ML estimates for known or invented materials:

With ML-r2SCAN meta-GGA, we obtain for Sr2Hf19B3N15 (C2/m, #12) a bulk modulus of 207 GPa. With ML-r2SCAN meta-GGA, we obtain for Co5Fe4 (I4/mmm, #139) a plasma frequency of 6.88 eV. Calculations on Sc3Hf2N4 (P-3m1, #164) with ML-r2SCAN meta-GGA yield a plasma frequency of 3.20 eV. Calculations on chlorine on the oxygen site (Cl_{O}) in calcium metavanadate (C2/m, #12) (in the growth that favours it most) with ML-r2SCAN with HSE06 band edges (remark: further charges may be stable) yield a midgap formation energy of 0.48 eV. Calculations on Cd3Be8Al6Si2N16 (P-3m1, #164) with ML-r2SCAN meta-GGA yield a shear modulus of elasticity of 109 GPa. With ML-r2SCAN meta-GGA, we obtain for Y2PbB2 (P4/mbm, #127) a shear modulus of elasticity of 62 GPa. With ML-r2SCAN meta-GGA, we obtain for Zr4Al2Ga2Si7 (P6mm, #183) a shear modulus of elasticity of 82 GPa. Calculations on the (100) face of Sc3ZnN (Pm-3m, #221) with ML-r2SCAN meta-GGA yield a surface energy γ of 1.44 J m⁻². With ML-HSE06 hybrid DFT, we obtain for Na2Ba2CeO5 (C2/m, #12) a predicted energy band gap of 4.13 eV. With ML-HSEsol, we obtain for SmBi2O4Cl (P4/mmm, #123) a ΔH_f of -2.11 eV atom⁻¹. With ML-r2SCAN meta-GGA, we obtain for MoPt2Ag (P4/mmm) an average linear thermal expansion coefficient at 300 K of 10.7 10⁻⁶/K. With ML-r2SCAN+rVV10, we obtain for In0.63Sr0.28W0.09O1.495 glass (remark: a learned potential made the glass) a Young's modulus E of 79 GPa.